Estimates, from a fitted model

ML-estimated Debye temperature [K]
Nb₀.₇₅Hf₀.₂₅ (space group Im3̄m, No. 229), 217
BaAl2CaO5, 488
Co₄Sb₆.₄Sn₅.₆, 282
Ga1 Ni2 Sb1, 286
In12 Mo1, 149
Li1 Sc1 Se2, 302
PrAl₈Si₃.₃Au₁.₇, 376
Ga7Sb2H9Co2, 276